BaCa2F7 (C2/m, monoclinic), migration of the Ba vacancy, ion charge: 2, path: the easiest | ML-HSE06 on a learned potential's paths | diffusion energy barrier 1.52 eV
Ag18AlHgSb2Zn2 (Cmcm, orthorhombic), migration of the Zn vacancy, path: the easiest | ML-r2SCAN on a learned potential's paths | diffusion energy barrier 1.03 eV
Ga2MgSi (P21/c, monoclinic), interstitial Mg (Mg_i) diffusion, path: the easiest | ML-r2SCAN on a learned potential's paths | diffusion energy barrier 0.29 eV
PbMn2F6 (C2/m), Pb migration by the vacancy mechanism, path: the easiest | ML-r2SCAN on a learned potential's paths | diffusion energy barrier 1.30 eV
ordered Hg0.25Zn0.75Te (P-43m, cubic), interstitial Zn (Zn_i) diffusion, ion charge: 2, path: the easiest | ML-r2SCAN+rVV10 on a learned potential's paths | diffusion energy barrier 0.60 eV
Y2CuTiS5 (C2), Y migration by the vacancy mechanism, charge: 3, path: the easiest | ML-r2SCAN on a learned potential's paths | diffusion energy barrier 1.62 eV
KP2SbSe6 (P21, monoclinic), interstitial Se (Se_i) diffusion, path: the easiest | ML-HSE06 on a learned potential's paths | diffusion energy barrier 0.47 eV
H14C16N5ClO7 (C2/m, monoclinic), migration of the N vacancy, ion charge: 2, path: the easiest | ML-r2SCAN on a learned potential's paths | diffusion energy barrier 1.16 eV
AlBiN2 (Pmc21, orthorhombic), interstitial N (N_i) diffusion, path: the easiest | ML-HSE06 on a learned potential's paths | diffusion energy barrier 1.36 eV
B2Ni3S6 (Pnnm, orthorhombic), migration of the Ni vacancy, ion charge: 2, path: the easiest | ML-HSE06 on a learned potential's paths | diffusion energy barrier 1.16 eV
Li3LaY2Sc4P7 (Pmma), Y migration by the interstitial mechanism, path: the easiest | ML-r2SCAN on a learned potential's paths | diffusion energy barrier 1.33 eV
MnGa2WO8 (Cmmm), Mn migration by the vacancy mechanism, charge: 2, path: the easiest | ML-r2SCAN+U on a learned potential's paths | diffusion energy barrier 2.47 eV
Mg2O16Zr7 (R-3, rhombohedral), migration of the O vacancy, ion charge: -2, path: the easiest | ML-r2SCAN on a learned potential's paths | diffusion energy barrier 0.84 eV
NiSnTm (P-62m, hexagonal), interstitial Ni (Ni_i) diffusion, path: the easiest | ML-r2SCAN on a learned potential's paths | diffusion energy barrier 0.62 eV
ordered MgTe0.75Se0.25 (Pm-3m, cubic), migration of the Te vacancy, ion charge: 1, path: the easiest | ML-HSE06 on a learned potential's paths | diffusion energy barrier 1.36 eV
ordered MgSn0.5Si0.5As2 (P212121, orthorhombic), migration of the Mg vacancy, ion charge: 3, path: the easiest | ML-HSE06 on a learned potential's paths | diffusion energy barrier 0.78 eV
Ca2FeNi3As4 (P-4m2), Fe migration by the vacancy mechanism, charge: 2, path: the easiest | ML-HSE06 on a learned potential's paths | diffusion energy barrier 1.36 eV
scandium(III) selenide (Sc2Se3) (Fddd, orthorhombic), migration of the Sc vacancy, ion charge: 3, path: the easiest | ML-HSE06 on a learned potential's paths | diffusion energy barrier 1.20 eV
N8VY7 (Fm-3m, cubic), migration of the N vacancy, path: the easiest | ML-r2SCAN on a learned potential's paths | diffusion energy barrier 2.65 eV
LuTaO4 (P2/c), O migration by the vacancy mechanism, charge: -2, path: the easiest | ML-HSE06 on a learned potential's paths | diffusion energy barrier 0.93 eV
germanium monosulfide (GeS) (Pnma, orthorhombic), migration of the S vacancy, ion charge: -2, path: the easiest | ML-HSE06 on a learned potential's paths | diffusion energy barrier 0.71 eV
lanthanum niobate (LaNbO4) (P2/c, monoclinic), migration of the La vacancy, ion charge: 3, path: the easiest | ML-r2SCAN on a learned potential's paths | diffusion energy barrier 2.42 eV
Ca3Ni8Sc (R-3m, rhombohedral), migration of the Ni vacancy, path: the easiest | ML-r2SCAN on a learned potential's paths | diffusion energy barrier 1.11 eV
Ga4S7Sr (Pmn21, orthorhombic), interstitial Ga (Ga_i) diffusion, ion charge: 2, path: the easiest | ML-r2SCAN+rVV10 on a learned potential's paths | diffusion energy barrier 0.76 eV
TiAlO3 (Pnma), Ti migration by the vacancy mechanism, charge: 3, path: the easiest | ML-HSE06 on a learned potential's paths | diffusion energy barrier 2.22 eV
CrGe2V (Amm2, orthorhombic), migration of the Ge vacancy, path: the easiest | ML-r2SCAN on a learned potential's paths | diffusion energy barrier 0.53 eV
ordered Cd0.125Zn0.875Se (P2221, orthorhombic), interstitial Cd (Cd_i) diffusion, ion charge: 2, path: the easiest | ML-HSE06 on a learned potential's paths | diffusion energy barrier 0.50 eV
palladium antimonide (PdSb) (P63/mmc, hexagonal), migration of the Pd vacancy, path: the easiest | ML-r2SCAN on a learned potential's paths | diffusion energy barrier 0.93 eV
CuO (Fm-3m), Cu migration by the vacancy mechanism, charge: 2, path: the easiest | ML-r2SCAN on a learned potential's paths | diffusion energy barrier 0.94 eV
cubic double perovskite lead magnesium tungstate, migration of the Mg vacancy, ion charge: 3, path: the easiest | ML-r2SCAN on a learned potential's paths | diffusion energy barrier 3.00 eV
KBF4 (Pnma), K migration by the vacancy mechanism, charge: 1, path: the easiest | ML-r2SCAN on a learned potential's paths | diffusion energy barrier 0.68 eV
Ac3TaO7 (Cmcm), Ac migration by the vacancy mechanism, charge: 3, path: the easiest | ML-r2SCAN on a learned potential's paths | diffusion energy barrier 1.88 eV